Estimated by a model fitted to DFT

Within surrogate r2SCAN+rVV10, I4/mcm Ni2B(110) on Cmcm KCuO2(010) (remark: this method failed a lab check: work of separation) is found to have a work of separation of 0.42 J/m².
Within surrogate r2SCAN+rVV10, a film of monoclinic Ag2SiS3(001) on tetragonal MgSb2O6(100) is found to have a work of separation of 0.54 J/m².
a film of orthorhombic ZrO2(210) on orthorhombic CaNb2O6(100) was studied in surrogate r2SCAN+rVV10, where its work of separation equals 1.61 J/m².
Within surrogate r2SCAN+rVV10, the monazite-type LaPO4(010)/Cu(111) interface (remark: this method failed a lab check: a work of adhesion's change between two substrates) is found to have a work of separation of 0.58 J/m².
Within surrogate r2SCAN+rVV10, a film of tetragonal Zr2Ni(211) on rhombohedral PdCoO2(01-12) is found to have a work of separation of 4.19 J/m².
Within surrogate r2SCAN+rVV10, Fm-3m RbF(100) on Fm-3m K2Se(111) is found to have a work of separation of 0.22 J/m².
a film of cubic HoTl(110) on hexagonal Zn(0001) was studied in surrogate r2SCAN+rVV10, where its work of separation equals 1.65 J/m².
Within surrogate r2SCAN+rVV10, Pm-3m Ti3InN(111) on Fm-3m KI(100) (remark: this method failed a lab check: work of separation) is found to have a work of separation of 0.47 J/m².
a film of cubic InTe(100) on monoclinic InNbO4(110) was studied in surrogate r2SCAN+rVV10 (remark: this method failed a lab check: work of separation), where its work of separation equals 0.75 J/m².
P63/mmc TiSe(10-10) on Fm-3m Co2MnAl(111) was studied in surrogate r2SCAN+rVV10, where its work of separation equals 2.72 J/m².
the rhombohedral MoB2-type MoB2(10−14)/K(110) interface was studied in surrogate r2SCAN+rVV10 (remark: this method has passed no lab check, and failed one on pairs that react), where its work of separation equals 1.3 J/m².
Within surrogate r2SCAN+rVV10, a film of orthorhombic BaPd(010) on cubic Rh(110) is found to have a work of separation of 2.14 J/m².
Within surrogate r2SCAN+rVV10, Fm-3m Co(100) on Pm-3m LaPb3(100) is found to have a work of separation of 2.68 J/m².
a film of cubic YZn(100) on hexagonal MgTe(10-10) was studied in surrogate r2SCAN+rVV10 (remark: this method failed a lab check: work of separation), where its work of separation equals 1.14 J/m².
the orthorhombic perovskite-type CaSnO3(001)/In(101) interface was studied in surrogate r2SCAN+rVV10 (remark: this method failed a lab check: a work of adhesion's change between two substrates), where its work of separation equals 0.99 J/m².
a film of tetragonal Cu2CdGeSe4(001) on tetragonal ZnGa2Te4(001) was studied in surrogate r2SCAN+rVV10, where its work of separation equals 0.68 J/m².